Estimates from a network trained on simulations for materials that may not exist:

When rhombohedral NaTmS$_2$(10$\bar{1}$1) covered by cubic MgPd(100) is calculated with ML-r²SCAN+rVV10 with HSE06 band edges (remark: this method failed a lab check; 4f levels left out), the Φ$_{Bp}$ is 2.53 eV. We ran ML-r²SCAN+rVV10 with HSE06 band edges on orthorhombic SrSnO$_3$(001) covered by rhombohedral Pt$_3$Te$_4$(0001) (remark: this method failed a lab check) and found that its Φ$_{Bp}$ is 2.65 eV. We ran ML-r²SCAN+rVV10 with HSE06 band edges on hexagonal AlN(10$\bar{1}$0) covered by tetragonal Ta$_2$B(101), fit 3 (remark: this method failed a lab check) and found that its Φ$_{Bp}$ is 3.27 eV. We ran ML-r²SCAN+rVV10 with HSE06 band edges on tetragonal ZnGeP$_2$(110) covered by tetragonal TiGa$_3$(001) (remark: this method failed a lab check) and found that its Φ$_{Bp}$ is 0.78 eV.